Neural-network predictions for possibly hypothetical materials.

| compound | symmetry | case | method | remark | result |
|---|---|---|---|---|---|
| Ge12 H14 N4 | P-1, no. 2 | - | ML-r2SCAN+rVV10 | - | effective mass of a hole (m*_h) 1.09 m_e |
| F6 In1 Rb1 Sn1 (2-1-12) surface | P312, no. 149 | - | ML-r2SCAN+U | - | specific surface energy 0.21 J m-2 |
| Ba16 Cu7 In8 Pb1 (100) surface | I-4, no. 82 | - | ML-r²SCAN | - | specific surface energy 0.45 J m-2 |
| LaScO3/PbSnO3 heterojunction (substrate: KTa0.5Nb0.5O3(001)) | - | - | an ML model of a dielectric-dependent hybrid+SOC | this method failed a lab check | conduction band discontinuity ΔE_c (positive if higher in PbSnO3) -2.59 eV |
| Al7 O10 | C2/m, no. 12 | Vac_Al migration, ion charge: 2, path: the easiest | ML-HSE06 on a learned potential's paths | - | migration barrier 1.62 eV |
| Mg7 O41 Ru1 Y2 Zn28 | P21/c, no. 14 | - | ML-HSE | - | predicted electronic band gap 1.71 eV |
| Ga1 Sc2 Te1 | Cmcm, no. 63 | neutral gallium vacancy defect (Vac_Ga), Ga-rich | ML-r²SCAN | - | formation energy 2.67 eV |
| HfTa3C2 | P-3m1 | - | ML-r²SCAN | - | Drude plasma frequency 3.08 eV |
| ordered Rb1.5Na0.5S3 | R-3, no. 148 | temperature: 300 | ML-r²SCAN | - | isotopically pure average lattice thermal conductivity at 300 K (r2SCAN, BTE) 0.63 W m⁻¹ K⁻¹ |
| Ag1 La3 (010) surface | Cmcm, no. 63 | - | ML-r²SCAN | - | specific surface energy 0.73 J m-2 |
| Ga11 La1 Rh1 | C2/m, no. 12 | - | ML-r²SCAN | - | K_0 77 GPa |
| C9H21CuIN3 | P-1, no. 2 | - | ML-HSE | - | high-frequency dielectric constant 2.67 |
| monolayer ZrNCl on Cd(10-10) | - | - | ML-r2SCAN+rVV10 | - | unrelaxed W_sep 0.29 J m-2 |
| FeP | P63/mmc | (10-10) surface | ML-r2SCAN+rVV10 | - | specific surface energy 1.81 J m-2 |
| SbSc3O7 | P21 | - | ML-r2SCAN+U | - | modulus of rigidity 93 GPa |
| Bi1 Ca2 Ga1 Te5 | P-1, no. 2 | - | ML-r2SCAN and r2SCAN+rVV10 | - | high-frequency dielectric constant 9.9 |